ML-r2SCAN+rVV10 predicts that Pnma SnS(100) on Amm2 KNbO3(010) (remark: this method failed a lab check) has a work of separation of 0.38 J/m². ML-r2SCAN+rVV10 predicts that a NbC(100)/Ba$_{5}$Nb$_{4}$O$_{15}$(0001) junction (remark: this method failed a lab check) has a work of separation of 0.66 J/m². ML-r2SCAN+rVV10 gives a SiGe(110)/CdF$_{2}$(110) junction (remark: this method failed a lab check) a work of separation of 1.77 J/m². ML-r2SCAN+rVV10 predicts that an InBi(001)/B$_{4}$C(010) junction (remark: this method failed a lab check) has a work of separation of 1.88 J/m². ML-r2SCAN+rVV10 gives a Se(10$\bar{1}$0)/MgO(100) junction (remark: this method failed a lab check) a work of separation of 0.36 J/m². ML-r2SCAN+rVV10 predicts that Im-3m W(110) on Fdd2 Y3Ge5(010) (remark: this method failed a lab check) has a work of separation of 3.26 J/m². ML-r2SCAN+rVV10 predicts that a W$_{5}$Si$_{3}$(101)/SrMg$_{2}$N$_{2}$(0001) junction (remark: this method failed a lab check) has a work of separation of 2.17 J/m². ML-r2SCAN+rVV10 predicts that a HfO$_{2}$(001) (Pbca)/ZnSiAs$_{2}$(110) junction (remark: this method failed a lab check) has a work of separation of 1.21 J/m². ML-r2SCAN+rVV10 predicts that a monoclinic Ga$_{2}$O$_{3}$(100)/Cu$_{2}$HgSiTe$_{4}$(110) junction (remark: this method failed a lab check) has a work of separation of 0.36 J/m². ML-r2SCAN+rVV10 gives a body-centered cubic W(110)/SrBi$_{2}$O$_{4}$(100) junction (remark: this method failed a lab check) a work of separation of 1.27 J/m². ML-r2SCAN+rVV10 gives Cc Cu2SiSe3(010) on P63/mmc InSe(0001) (remark: this method failed a lab check) a work of separation of 0.18 J/m². ML-r2SCAN+rVV10 gives Pnma BaI2(101) on Fd-3m Si(100) (remark: this method failed a lab check) a work of separation of 0.63 J/m². ML-r2SCAN+rVV10 predicts that a Fe$_{3}$C(010)/MgSe$_{2}$(100) junction (remark: this method failed a lab check) has a work of separation of 2.34 J/m². ML-r2SCAN+rVV10 predicts that Fm-3m Al(110) on P-4m2 CdZnTe2(100) [zincblende (110)] (remark: this method failed a lab check) has a work of separation of 0.65 J/m². ML-r2SCAN+rVV10 gives a zinc-blende BN(110)/BaSi$_{2}$O$_{5}$(100) junction (remark: this method failed a lab check) a work of separation of 0.32 J/m². ML-r2SCAN+rVV10 gives a ZnSnAs$_{2}$(100)/OsSi(100) junction (remark: this method failed a lab check) a work of separation of 2.19 J/m².